formula  space group  system  method  work function [eV]
Sc5RhPt2  Pbam  (081) surface  ML-DFT (r2SCAN)  3.49
orthorhombic Ca4Ge3Ni4  Cmcm, no. 63  (011) surface plane  ML-r2SCAN+rVV10  2.96
cubic ReSiV6  Pm-3, no. 200  (210) surface plane  ML-DFT (r2SCAN)  4.29
orthorhombic Fe11SiY  Imm2, no. 44  (001) surface plane  ML-DFT (r2SCAN)  3.89
tetragonal Au2TiV2  I4/mmm, no. 139  (110) surface plane  ML-DFT (r2SCAN)  4.50
monoclinic Al3RhSc6  P2_1/m, no. 11  (101) surface plane  ML-DFT (r2SCAN)  3.47
trigonal C2PbTa3  P-3m1, no. 164  (0001) surface plane  ML-DFT (PBEsol)  4.54
rhombohedral In2V3W15  R3m, no. 160  (11-23) surface plane  ML-DFT (r2SCAN)  4.38